ML estimates.

We ran ML-RPBE on a (0001) slab of Pt2As (P-62m) and found that its adsorption energy of O by RPBE is 1.48 eV. We ran ML-RPBE on a (101) slab of PdRh2La3 (Pnma) and found that its adsorption energy of N by RPBE is -0.93 eV. When the (041) surface of Ta3NbRu2 (Cmmm) is calculated with ML-r2SCAN, the adsorption energy of O by r2SCAN is -2.73 eV. We ran ML-BEEF-vdW, on RPBE's structures on the (100) surface of CaHfSnRhN2 (Cm) and found that its adsorption energy of OH by BEEF-vdW is -0.97 eV. We ran ML-RPBE on a (101) slab of ZnAg2O2 (P43212) and found that its adsorption energy of CO by RPBE is -0.85 eV. When a (110) slab of VHfN2 (P4/mmm) is calculated with an ML model of the study of adsorption in HSE06 (starting from r2SCAN's structures), the adsorption energy of H by HSE06 is -0.14 eV. When a (111) slab of As2O5 (arsenic(V) oxide) (C2/c) is calculated with an ML model of the study of adsorption in HSE06 (starting from r2SCAN's structures), the adsorption energy of OH by HSE06 is 1.91 eV. When a (001) slab of Sn2Au12Ti28C21 (P-1) is calculated with an ML model of the study of adsorption in HSE06+D4 (starting from r2SCAN's structures), the adsorption energy of H by HSE06+D4 is -0.27 eV. When the (001) surface of PrTi2Ag2H4 (P4/nmm) is calculated with ML-RPBE, the adsorption energy of N by RPBE is -0.49 eV. When the (011) surface of Nb2Si2SbW6Au3 (Pnnm) is calculated with ML-r2SCAN, the adsorption energy of S by r2SCAN is -2.65 eV. We ran ML-RPBE on a (100) slab of Ni4SnPd6YS4 (P2/m) and found that its adsorption energy of Cl by RPBE is -1.21 eV. When a (10-1) slab of GaYSrS4 (P21/m) is calculated with ML-RPBE, the adsorption energy of H by RPBE is 1.39 eV. We ran ML-RPBE on a (110) slab of PbMoO4 (lead molybdate) (I41md) and found that its adsorption energy of N by RPBE is 2.30 eV. When a (101) slab of CoC2 (Pnnm) is calculated with ML-RPBE, the adsorption energy of H by RPBE is -0.04 eV. We ran an ML model of the study of adsorption in HSE06+D4 (starting from r2SCAN+rVV10's structures) on a (01-18) slab of BiLiS2 (R-3m) and found that its adsorption energy of S by HSE06+D4 is 0.44 eV. When a (10-11) slab of Bi2Rh3S2 (R-3m) is calculated with ML-BEEF-vdW, on RPBE's structures, the adsorption energy of O by BEEF-vdW is 1.08 eV.